Surrogate-model predictions

Calculations on a nearest-neighbor Na_i–Zr_Hf pair in monoclinic hafnium oxide with estimated HSE06 yield a binding energy E_b (positive means attraction) for Zr_Hf^{0} + Na_i^{+} → (Zr_Hf-Na_i)^{+} of 0.04 eV.

Calculations on Ti on C's site next to interstitial F in 4H-SiC in P63mc with estimated HSE06 yield a binding energy E_b (positive means attraction) for Ti_C^{0} + F_i^{+} → (Ti_C-F_i)^{+} of 1.78 eV.